Estimates from a network trained on simulations for materials that may not exist (not simulated directly).

Calculations on W(110) on Ta2O5(110) (B-type pentoxide structure) with ML-r2SCAN+rVV10 (remark: this method failed a lab check) yield a work of separation of 1.66 J/m².
With ML-r2SCAN+rVV10, we obtain for the Al3Sc(111)–spinel-structured MgAl2O4(001) interface (remark: this method failed a lab check) a work of separation of 0.65 J/m².